Machine-learning estimates, not calculations

compound; method; remark; result
Pt(111) on Re-ended ReB2(0001) (rhenium diboride structure); estimated r²SCAN+rVV10; this method has passed no lab check, and failed one on pairs that react; work of interfacial separation per unit area 5.7 J/m²
tetragonal Mo3B2 (201) on tetragonal Bi2O2Te (103); estimated r²SCAN+rVV10; this method failed a lab check: work of separation; interface separation energy 2 J/m²
hexagonal close-packed Os (0001) on cubic BaSnO3 (110); estimated r²SCAN+rVV10; this method failed a lab check: work of separation; interface separation energy 2.1 J/m²
Al3Sc (111)/HfO2 (210) (polar orthorhombic hafnia type); estimated r²SCAN+rVV10; this method failed a lab check: a work of adhesion's change between two substrates; work of interfacial separation per unit area 1.4 J/m²
cubic FeNi3 (110) on orthorhombic GeAsSe (001); estimated r²SCAN+rVV10; this method failed a lab check: work of separation; interface separation energy 1.6 J/m²
R-3m Ba3Nb2O8(0001) on R-3m Bi2Se3(0001); estimated r²SCAN+rVV10; -; interface separation energy 0.3 J/m²
P41212 TeO2(101) on P212121 BaGeO3(001); estimated r²SCAN+rVV10; -; interface separation energy 0.6 J/m²
L21 Co2FeSi (110) on cubic ScAuSn (110); estimated r²SCAN+rVV10; this method failed a lab check: work of separation; interface separation energy 2.9 J/m²
tetragonal Ta4N5 (100) on hexagonal Ti (10-10); estimated r²SCAN+rVV10; -; interface separation energy 4.7 J/m²
α-Ti2Se (110) on cubic Ge (111); estimated r²SCAN+rVV10; this method failed a lab check: work of separation; interface separation energy 2.7 J/m²
tetragonal PaAs2 (001) on tetragonal MnIr (101); estimated r²SCAN+rVV10; -; interface separation energy 2.7 J/m²
fcc Cu (100) on cubic RuS2 (100); estimated r²SCAN+rVV10; this method failed a lab check: work of separation; interface separation energy 1.9 J/m²
trigonal IrGe4 (0001) on high-temperature BaSiO3 (001); estimated r²SCAN+rVV10; this method failed a lab check: work of separation; interface separation energy 0.7 J/m²
cubic RbI (100) on cubic AgCl (100); estimated r²SCAN+rVV10; -; interface separation energy 0.4 J/m²
trigonal Ta2C (10-10) on tetragonal TaP (101); estimated r²SCAN+rVV10; -; interface separation energy 4.8 J/m²
cubic ScPd3 (111) on L12 TmIn3 (111); estimated r²SCAN+rVV10; -; interface separation energy 2.7 J/m²